Estimated by a model fitted to DFT

I4/mcm Zr2Ni(110) on P-3m1 CaO2H2(0001) / surrogate r2SCAN+rVV10 (remark: this method failed a lab check: work of separation) / W_sep 1.2 J m-2
PbFCl-type CaHBr (001) deposited on tetragonal CdZnTe2 (001) [zincblende (100)] / surrogate r2SCAN+rVV10 / W_sep 0.2 J m-2
rhombohedral NaLuS2 (10-14) deposited on cubic ScF3 (100) / surrogate r2SCAN+rVV10 / W_sep 0.8 J m-2
cubic TiRu (111) deposited on CaCu5-type YCo5 (0001) / surrogate r2SCAN+rVV10 / W_sep 4.3 J m-2
trigonal Ge2Sb2Te5 (0001) deposited on rhombohedral Fe2O3 (0001) / surrogate r2SCAN+rVV10 / W_sep 0.5 J m-2
hexagonal Ru (0001) deposited on trigonal SiO2 (01-11) / surrogate r2SCAN+rVV10 (remark: this method failed a lab check: work of separation) / W_sep 1.9 J m-2
trigonal Ta2C (01-11) deposited on tetragonal CuAl2 (101) / surrogate r2SCAN+rVV10 / W_sep 3.1 J m-2
bcc Li (100) deposited on hexagonal Dy (10-10) / surrogate r2SCAN+rVV10 / W_sep 1.3 J m-2
cubic LaB6 (111) deposited on antifluorite Rh2P (111) / surrogate r2SCAN+rVV10 / W_sep 2.1 J m-2
tetragonal V3B2 (100) deposited on cubic LaRu2 (111) / surrogate r2SCAN+rVV10 / W_sep 4.2 J m-2
Pm-3m LaPd3(111) on Fm-3m Au(100) / surrogate r2SCAN+rVV10 / W_sep 2.7 J m-2
palmierite-type Sr3V2O8 (0001) deposited on SiO2 (101) [P4_12_12] / surrogate r2SCAN+rVV10 / W_sep 2.3 J m-2